1. amorphous As43Te44Se13: ML-r2SCAN+rVV10 (remark: a learned potential made the glass) formation energy 0.09 eV/atom
2. amorphous Hf11Se35S54 (at.%): ML-r2SCAN+rVV10 (remark: a learned potential made the glass) formation energy -0.23 eV/atom
3. amorphous Sb35Ga33Zn32 oxide: ML-r2SCAN+rVV10 (remark: a learned potential made the glass) formation energy -1.73 eV/atom
4. amorphous Ni65Ta22Si13 (at.%): ML-r2SCAN (remark: a learned potential made the glass) formation energy -0.27 eV/atom
5. amorphous (ZrO2)0.645(SiO2)0.262(Y2O3)0.093: ML-r2SCAN+rVV10 (remark: a learned potential made the glass) formation energy -3.53 eV/atom
6. amorphous SnO2–HfO2 (91 mol% SnO2, 9 mol% HfO2): ML-r2SCAN+rVV10 (remark: a learned potential made the glass) formation energy -1.90 eV/atom
7. amorphous La29Nb29Mo25Ti17 oxide: ML-r2SCAN+rVV10 (remark: a learned potential made the glass) formation energy -3.07 eV/atom
8. amorphous Ti77Zr20Se3 oxide: ML-r2SCAN+rVV10 (remark: a learned potential made the glass) formation energy -3.33 eV/atom
9. amorphous Co61P29B6Fe4: ML-r2SCAN (remark: a learned potential made the glass) formation energy -0.21 eV/atom
10. amorphous Ag11Ge43Te30S16 (at.%): ML-r2SCAN+rVV10 (remark: a learned potential made the glass) formation energy 0.01 eV/atom
11. amorphous Zr95B5 (at.%, mass density 2.838 g cm⁻³): ML-r2SCAN+rVV10 (remark: a learned potential made the glass) formation energy 0.24 eV/atom
12. amorphous Ge18Si48Te34 (at.%): ML-r2SCAN+rVV10 (remark: a learned potential made the glass) formation energy 0.12 eV/atom
13. amorphous Fe53Ta10B15P22 (at.%): ML-r2SCAN (remark: a learned potential made the glass) formation energy -0.15 eV/atom
14. amorphous Si11Sb5Te84 (at.%): ML-r2SCAN+rVV10 (remark: a learned potential made the glass) formation energy 0.08 eV/atom
15. amorphous Si0.49B0.44Ge0.07O0.93N0.57: ML-r2SCAN+rVV10 (remark: a learned potential made the glass) formation energy -1.95 eV/atom
16. amorphous Al0.74La0.26O0.46N0.69: ML-r2SCAN+rVV10 (remark: a learned potential made the glass) formation energy -2.17 eV/atom